compound & symmetry & method & c$_v$ at 298 K [J/g·K] \\
\hline
hexagonal intermetallic CrTa$_2$ & P6$_3$/mmc & ML-r2SCAN & 0.169 \\